Task: estimate the ML-HSE06 + SOC result for Hg0.1875Mg0.8125Se/InAs on InP(001).
Answer: estimated second layer's gap 0.348 eV

Task: estimate the ML-r²SCAN result for AgCaCoI6 in #102.
Answer: largest shear d 7.6 pC/N

Task: estimate the ML-r²SCAN result for In5Nb in #191.
Answer: resistivity times mean free path along worst axis 18.7 ×10⁻¹⁶ Ω m²

Q: What does ML-r²SCAN give for the (110) surface of SiF4 in I41/amd (from the bulk band edges)?
A: The electron affinity is 2.99 eV.